- Y2Cu6Al (P-3m1), (0001) surface: ML-r²SCAN work function φ 3.39 eV